A fitted model's guesses for known or invented materials (not first-principles results).

Ti0.8Lu0.2O1.38N0.35–GaN interface
functional: ML-r2SCAN with hybrid band edges
remark: a learned potential made the glass; this method failed a lab check
conduction-band offset ΔE_c (Ti0.8Lu0.2O1.38N0.35 relative to GaN): 0.31 eV